Estimates, from a fitted model

# ML-estimated modulus of compression [gigapascals]; ML-estimated melting point [K]; ML-estimated atomic volume Ω [Å³]; ML-estimated coefficient of linear thermal expansion [10⁻⁶/K]
Y4Ge3Se [Cmmm] = 81 2200 23.3 12
YTiPt<sub>7</sub> = 219 2100 15.87 10
Ba<sub>5</sub>ZnO<sub>6</sub> = 81 1700 18.93 16
Ca<sub>4</sub>As<sub>2</sub>S<sub>9</sub> = 39.2 1200 24.0 15
CeNiO3 = 171 1900 11.68 10
Sn<sub>0.24</sub>TePb<sub>0.76</sub> = 40.7 1100 32.9 21
Pr<sub>3</sub>Sc<sub>5</sub>O<sub>12</sub> = 171 2400 12.90 9
RuBeSb2 = 110 1400 17.98 11
ReSeO<sub>5</sub> = 25.6 670 14.63 24
As3OsCl13 = 9.5 370 27.5 28
GeC = 198 2000 11.92 3.4
Yb10Ta3PO25 = 160 2300 12.39 7.9
CdCoO<sub>2</sub> = 159 1700 11.40 12
monoclinic Ca<sub>3</sub>O<sub>6</sub>Rh [P2<sub>1</sub>/c, No. 14] = 127 1800 12.63 11
Rb<sub>3</sub>Ba<sub>4</sub>C<sub>3</sub>O<sub>9</sub>F<sub>5</sub> = 45.5 1200 17.11 23
AlInO3 = 210 2200 10.66 6.6
La<sub>2</sub>O<sub>2</sub>(PtO<sub>3</sub>) = 138 2100 14.56 10
EuNbSI<sub>6</sub> = 16.2 770 36.7 25
Sr<sub>0.95</sub>Ba<sub>0.05</sub>Te = 36.9 2000 36.9 15
P<sub>3</sub>O<sub>4</sub>Cl = 11.4 430 18.12 28
CoCr<sub>1.97</sub>Dy<sub>0.03</sub>O<sub>4</sub> = 207 2400 10.36 7.3
Ag<sub>2</sub>Mg(CO<sub>3</sub>)<sub>2</sub> = 86 1000 11.12 17
CePdGe<sub>2</sub> = 98 1500 20.2 14
Nb1.088V0.04Se2 = 57 1600 21.2 12